# Values estimated by a neural network for known or invented materials

Task: estimate the ML-r²SCAN with HSE06 band edges result for Be5Au on InGaP2(001) (remark: this method failed a lab check).
Answer: Schottky barrier height for electrons 0.80 eV

Task: estimate the ML-r²SCAN with HSE06 band edges result for Si(111) with a Pd5B2 overlayer, with Al segregated at the interface (remark: this method failed a lab check).
Answer: Schottky barrier height for electrons 0.62 eV

Task: estimate the ML-r²SCAN with HSE06 band edges result for GaAs(110) with a Ti3Au overlayer (remark: this method failed a lab check).
Answer: Schottky barrier height for electrons 0.50 eV

Q: What does ML-r²SCAN with HSE06 band edges give for F-terminated diamond(111) with a ScSi overlayer (remark: this method failed a lab check)?
A: The Schottky barrier height for electrons is 0.55 eV.

Task: estimate the ML-r²SCAN with HSE06 band edges result for Ge(111) with a TiTe overlayer (remark: this method failed a lab check).
Answer: Schottky barrier height for electrons 0.50 eV

Q: What does ML-r²SCAN with HSE06 band edges give for TiNi on ZnS(001) (remark: this method failed a lab check)?
A: The Schottky barrier height for electrons is 1.03 eV.

Q: What does ML-r²SCAN with HSE06 band edges give for In2AsP(110) with a TaPt3 overlayer (remark: this method failed a lab check)?
A: The Schottky barrier height for electrons is -0.06 eV.

Task: estimate the ML-r²SCAN with HSE06 band edges result for SiGe(110) with an Y5Si3 overlayer (remark: this method failed a lab check).
Answer: Schottky barrier height for electrons 0.54 eV

Q: What does ML-r²SCAN with HSE06 band edges give for Si(001) with a HfGa2 overlayer, with Te segregated at the interface (remark: this method failed a lab check)?
A: The Schottky barrier height for electrons is 0.22 eV.

Task: estimate the ML-r²SCAN with HSE06 band edges result for RhGa on GaN(10-10) (remark: this method failed a lab check).
Answer: Schottky barrier height for electrons 1.16 eV

Task: estimate the ML-r²SCAN with HSE06 band edges result for ZnO(0001) with a Mo8P5 overlayer (remark: this method failed a lab check).
Answer: Schottky barrier height for electrons -0.17 eV

Task: estimate the ML-r²SCAN with HSE06 band edges result for H-terminated diamond(001) with a TaB2 overlayer (remark: this method failed a lab check).
Answer: Schottky barrier height for electrons 4.91 eV

Q: What does ML-r²SCAN with HSE06 band edges give for InAlAs2(001) with a Ti3Ga overlayer (remark: this method failed a lab check)?
A: The Schottky barrier height for electrons is 0.47 eV.

Q: What does ML-r²SCAN with HSE06 band edges give for TaNi2Ga on Ge(111) (remark: this method failed a lab check)?
A: The Schottky barrier height for electrons is 0.54 eV.

Task: estimate the ML-r²SCAN with HSE06 band edges result for SiGe(110) with a Hf2Pd overlayer (remark: this method failed a lab check).
Answer: Schottky barrier height for electrons 0.53 eV

Task: estimate the ML-r²SCAN with HSE06 band edges result for SiGe(001) with a WIr3 overlayer (remark: this method failed a lab check).
Answer: Schottky barrier height for electrons 0.74 eV

Task: estimate the ML-r²SCAN with HSE06 band edges result for W5Si3 on Si(110) (remark: this method failed a lab check).
Answer: Schottky barrier height for electrons 0.54 eV

Task: estimate the ML-r²SCAN with HSE06 band edges result for NiP3 on O-terminated diamond(001) (remark: this method failed a lab check).
Answer: Schottky barrier height for electrons 2.78 eV

Q: What does ML-r²SCAN with HSE06 band edges give for CoSn2 on CdTe(001) (remark: this method failed a lab check)?
A: The Schottky barrier height for electrons is 0.39 eV.

Task: estimate the ML-r²SCAN with HSE06 band edges result for α-Ga2O3(0001) with an Er5Ga3 overlayer (remark: this method failed a lab check; 4f levels left out).
Answer: Schottky barrier height for electrons -0.12 eV

Task: estimate the ML-r²SCAN with HSE06 band edges result for N-terminated diamond(111) with a ZrCr2 overlayer (remark: this method failed a lab check).
Answer: Schottky barrier height for electrons 3.04 eV

Q: What does ML-r²SCAN with HSE06 band edges give for Ge(110) with a ScIn3 overlayer (remark: this method failed a lab check)?
A: The Schottky barrier height for electrons is 0.45 eV.

Q: What does ML-r²SCAN with HSE06 band edges give for YCu2 on 3C-SiC(001) (remark: this method failed a lab check)?
A: The Schottky barrier height for electrons is 0.48 eV.

Task: estimate the ML-r²SCAN with HSE06 band edges result for AlP(001) with a BaSi overlayer (remark: this method failed a lab check).
Answer: Schottky barrier height for electrons 0.50 eV

Q: What does ML-r²SCAN with HSE06 band edges give for Nb6C5 on ZnO(000-1) (remark: this method failed a lab check)?
A: The Schottky barrier height for electrons is 0.12 eV.

Q: What does ML-r²SCAN with HSE06 band edges give for FeCo2Si on InP(001) (remark: this method failed a lab check)?
A: The Schottky barrier height for electrons is 0.32 eV.

Q: What does ML-r²SCAN with HSE06 band edges give for AlGaAs2(001) with a Ti3AlC2 overlayer (remark: this method failed a lab check)?
A: The Schottky barrier height for electrons is 0.72 eV.

Task: estimate the ML-r²SCAN with HSE06 band edges result for 3C-SiC(110) with a WB2 overlayer (remark: this method failed a lab check).
Answer: Schottky barrier height for electrons 0.66 eV

Q: What does ML-r²SCAN with HSE06 band edges give for Hf5Ga3 on CdZnTe2(110) (remark: this method failed a lab check)?
A: The Schottky barrier height for electrons is 0.33 eV.

Q: What does ML-r²SCAN with HSE06 band edges give for AlGaAs2(110) with an YGa overlayer (remark: this method failed a lab check)?
A: The Schottky barrier height for electrons is 0.68 eV.

Task: estimate the ML-r²SCAN with HSE06 band edges result for Zr on diamond(111) (remark: this method failed a lab check).
Answer: Schottky barrier height for electrons 4.09 eV

Q: What does ML-r²SCAN with HSE06 band edges give for BeTe(001) with a V2AlC overlayer (remark: this method failed a lab check)?
A: The Schottky barrier height for electrons is 1.84 eV.